compound  space group  system  functional  remark  result
P63/mmc Na3As(0001) on R-3c Al2O3(01-12)  -  -  ML-r2SCAN+rVV10 with HSE06 band edges  -  valence-band edge of Na3As above that of Al2O3 3.72 eV
MnCu7Mo  Fm-3m  -  ML-r2SCAN  without LO-TO splitting  highest Γ-point phonon frequency 280 cm-1
Sr4GeBi  Pm  -  ML-r2SCAN  -  bulk elastic modulus 25.5 GPa
Sb  R-3m  dilute Sc dopant  ML-r2SCAN+rVV10  -  heat of solution with respect to the pure elemental solute -0.68 eV
CaGa3  P3m1  neutral Ga-site vacancy, under gallium-rich conditions  ML-r2SCAN  -  defect formation energy 0.62 eV
Sr3Mg2Cu2As4  P-3m1  La on the Sr site, Δμ at the growth limit of lowest defect ΔHf  ML-r2SCAN with HSE06 band edges  further charges may be stable  defect formation energy at mid-gap 0.75 eV
a-ZrO2–TeO2–SiO2–Ta2O5 (45.4 mol% ZrO2, 40.2 mol% TeO2, 11.3 mol% SiO2, 3.1 mol% Ta2O5)  -  -  ML-r2SCAN+rVV10  a learned potential made the glass  mass density ρm 5.18 g/cm³
Sr2HoTi2Si12N  P6_3/mmc  -  ML-PBEsol  -  bulk resistivity at room temperature 29.8 micro-ohm cm
La4SnS3  I4/mmm  (110) surface  ML-r2SCAN+rVV10  -  surface energy γ 0.89 J/m2
a-Ga14Sb6Te17S63 (at.%)  -  -  ML-r2SCAN+D3  a learned potential made the glass  predicted electronic band gap ignoring tail states 1.13 eV
ErY2CuO6  P1  at 300 kelvin  ML-r2SCAN  -  lattice thermal conductivity κ_pure of isotopically pure material 6.7 W/(m·K)
SrRuF5 (120) surface  Pbcm  from the bulk band edges  ML-HSE06  -  valence band maximum below the vacuum level 7.00 eV
Be2Cu3O5  Cmmm  interstitial O diffusion, ion charge: -2, path: the easiest  ML-r2SCAN on a learned potential's paths  -  migration barrier 1.13 eV
CrF3·9H2O  R3  -  ML-r2SCAN+U  without LO-TO splitting  highest Γ-point phonon frequency 3631 cm-1
PtTe2 monolayer on a Zn(10-10) electrode  -  -  ML-r2SCAN+rVV10  -  unrelaxed work of separation W_sep 0.53 J/m2
PdCu3 on N-terminated diamond(110)  -  -  ML-r2SCAN  -  interface energy 5.07 J/m2
Sc3InN4  P-43m  Sc on the In site, Δμ at the growth limit of lowest defect ΔHf  ML-r2SCAN with HSE06 band edges  further charges may be stable  defect formation energy at mid-gap 0.18 eV
a-Y2O3–TiO2–Ta2O5 (41.3 mol% Y2O3, 55.1 mol% TiO2, 3.6 mol% Ta2O5)  -  -  ML-r2SCAN  a learned potential made the glass  static dielectric constant ε0 22.0
La2GeS4 (100) surface  Pnma  from the bulk band edges  ML-HSE06  -  valence band maximum below the vacuum level 5.69 eV
ThAlFe3Si4 (110) surface  I4mm  -  ML-r2SCAN  -  surface energy γ 1.67 J/m2
C5H6IN3O2  P2_12_12_1  -  ML-r2SCAN+rVV10  -  enthalpy of formation -0.19 eV per atom
Si2Ge3W2O4  Pn-3m  -  ML-r2SCAN  -  shear modulus G 68 GPa
K2Na2Li3Ge3Cl4F4  P3m1  -  ML-r2SCAN  -  shear modulus G 16.2 GPa
K2Mg5Ag3F15  C2/m  -  ML-r2SCAN+rVV10  -  hole mass 15.4 m0